# Learned estimates of DFT results

We ran ML-r²SCAN+rVV10 on cubic calcium(111)/face-centered cubic platinum(100) (remark: this method failed a lab check) and found that its work of separation W_sep is 4.12 J/m2.

We ran ML-DFT-r2SCAN on tetragonal InGa5Sn (space group P4/mmm, tetragonal) and found that its modulus of rigidity (G) is 8.6 GPa.

When cuprite cuprous oxide (111)/cubic strontium oxide (100) is calculated with ML-r²SCAN+rVV10 (remark: this method failed a lab check), the work of separation W_sep is 1.19 J/m2.

When tetragonal Ni2Pd5 (space group P4/nmm, tetragonal) is calculated with ML-DFT-r2SCAN, the predicted electronic band gap is 0.00 eV.

When hexagonal Sr3Ca2O5 (space group P63/mmc, hexagonal) is calculated with ML-r²SCAN, averaged at 300 K, over all directions, the average hole effective mass is 1.76 m0.

When orthorhombic Rh2SiSb (space group Pmc21, orthorhombic) is calculated with ML-DFT-r2SCAN, the Drude plasma frequency is 3.48 eV.

When Ti2Pd3 on Si(001), with segregated Y is calculated with ML-r²SCAN with HSE06 band edges (remark: this method failed a lab check), the Schottky barrier height for electrons is 0.40 eV.

When Ni(001) on C(001) (diamond structure) is calculated with ML-r²SCAN+rVV10 with HSE06 band edges, the Schottky barrier height for electrons is 4.38 eV.